{"compound": "amorphous TiCaON (25 at.% Ti, 15.3 at.% Ca, 48.3 at.% O and 11.3 at.% N)", "method": "ML-r2SCAN+rVV10", "remark": "a learned potential made the glass", "density [g cm⁻³]": 3.61}
{"compound": "orthorhombic GeO5Ti2", "space_group": "Cmcm", "system": "(023)-oriented surface", "method": "an ML model of the study of adsorption in HSE06+D4 (starting from r2SCAN's structures)", "NH3 adsorption energy (HSE06+D4) [eV]": -1.09}